Estimates, from a fitted model

Each compound, then its ML-estimated Young's modulus E [gigapascals]
NbC0.9186N0.0484 = 470
intermetallic YTi<sub>2</sub>Co<sub>11</sub>Pd<sub>2</sub> = 194
Mn4N4OTi = 207
calcium indium germanide CaInGe = 64
Y3Co4Bi4 (space group I-42m) = 106
H9WS4C3 = 16.0
Ce11Pd4Sn9 (space group Cmmm) = 80
O<sub>4</sub>SbY = 176
CeAs<sub>2</sub>Au<sub>2</sub> = 87
cobalt platinum nitride Co<sub>2</sub>PtN = 222
cobalt boride CoB<sub>2</sub> = 343
tungsten silicide W<sub>3</sub>Si<sub>2</sub> = 358
CaI<sub>2</sub>·H<sub>2</sub>O (space group Pnma) = 24.1
thulium oxide TmO = 220
praseodymium cobalt silicide PrCoSi<sub>2</sub> = 164
samarium niobium oxide Sm<sub>3</sub>NbO<sub>7</sub> = 184